Surrogate-model predictions

Formula	Space group	Case	Theory	Migration barrier [eV]
SiC (silicon carbide)	P63mc	silicon-vacancy-assisted migration of silicon-site chlorine, 4H, singly negative	estimated DFT-HSE06	5.37